ML-r2SCAN+rVV10 with HSE06 band edges gives the In(101)–C(111) (diamond structure) interface an n-type SBH of 3.78 eV.